Estimates, from a fitted model

# ML-estimated volume per atom [Å³]; ML-estimated Debye temperature [K]; ML-estimated coefficient of thermal conductivity [W/(m K)]
KTb$_{3}$PdSO$_{5}$ | 15.53 360 1.70
SnH$_{2}$C$_{6}$S$_{4}$N$_{2}$Br$_{4}$ | 20.4 160 1.40
TlSr$_{2}$CaV$_{2}$O$_{7}$ | 14.33 370 1.45
K2MgO2 | 17.09 390 2.82
SrP$_{4}$Cu$_{3}$O$_{14}$ | 11.75 490 2.85
As$_{2}$F$_{4}$HN | 14.72 200 1.18
GeH$_{5}$V$_{2}$SbO$_{3}$ | 11.49 320 1.83
La3Mn0.96Ga0.04Bi5 | 29.4 140 6.0
Rb$_{3}$Yb(VO$_{4}$)$_{2}$ | 17.07 310 2.03
CrGaCu2 | 13.07 300 30.8
ScGa$_{2}$Rh$_{3}$ | 14.62 390 31.8
VFeCl6 | 23.1 200 1.11
La$_{2}$CrB$_{2}$ScN$_{7}$ | 12.26 490 3.17
BH5I6O2F2 | 21.5 150 0.82
Ta$_{5}$Ni | 16.87 250 16.8
LiAlF4 | 10.34 600 7.0
Ba$_{4}$Si$_{3}$Se$_{2}$S$_{8}$ | 26.9 230 0.93
LiH$_{3}$Te$_{4}$O$_{4}$Cl$_{4}$ | 18.84 190 1.05
La$_{3}$H$_{5}$Ta$_{5}$CoC$_{5}$ | 12.92 340 10.0
Tl$_{2}$PtF$_{6}$ | 16.40 150 0.83
Cl4Cs2OPb | 32.8 110 0.51
MgCd$_{2}$Sn$_{2}$SbF$_{19}$ | 14.20 280 1.75
Ba0.9K0.1O2 | 16.83 300 1.40
Ti2Mg0.9Sr0.1 | 19.72 390 9.9
LuCuTeO | 17.94 220 1.98
V3ZrPrK2O12 | 16.45 350 1.85
K$_{2}$RbSbP$_{2}$S$_{8}$ | 27.2 190 0.80
KMnC$_{6}$O$_{3}$Cl$_{3}$ | 19.44 220 2.04
CsLi$_{2}$BiO$_{3}$ | 17.45 220 0.92
MnHg$_{6}$P$_{4}$Cl$_{6}$ | 24.2 150 0.71
As4Fe2Pb3O16 | 13.79 310 1.92
Ba3In3N5 | 19.36 270 3.21